Machine-learning estimates for real and hypothetical materials.

| Formula | Space group | System | Theory | Remark | Result |
|---|---|---|---|---|---|
| Nb2Se on 6H-SiC (0001) | - | - | ML-r2SCAN | - | areal energy density of the interface 1.62 J m⁻² |
| Sr2Al2O5 | Ima2 | O vacancy | ML-DD-RSH-CAM | further charges may be stable | transition level ε(+/0) measured from the VBM 4.95 eV |
| tetragonal Al2As4GeHg | I-42m | temperature: 300 | ML-r2SCAN | - | average lattice thermal conductivity κL at room temperature without isotope scattering (Boltzmann transport equation, r2SCAN) 6.5 W/m·K |
| orthorhombic barium metastannate (121) surface | Pnma | - | ML-PBEsol | - | surface formation energy 1.25 J m⁻² |